Estimated by a model fitted to DFT

* silicon carbide in F-43m, interstitial In diffusion, 3C, q=+3: estimated HSE06 migration barrier 3.33 eV
* anatase (titanium dioxide), substitutional F on the O site paired with substitutional Mg on the Ti site (F_O–Mg_Ti): ML-estimated HSE06 (remark: shallow levels aren't counted) (2+/+) CTL above the VBM 0.67 eV
* theta-alumina, substitutional Hf on the Al site paired with substitutional Na on the Al site (Hf_Al–Na_Al): ML-HSE06 (remark: shallow levels aren't counted) (−/3−) CTL above the VBM 6.54 eV
* zinc-blende GaAs in F-43m, Ca on Ga's site next to a vacancy of Ga: ML-HSE06 binding energy Eb (Ca_Ga[−] + V_Ga[2−] ⇌ (Ca_Ga–V_Ga)[3−], > 0 is attractive) -0.09 eV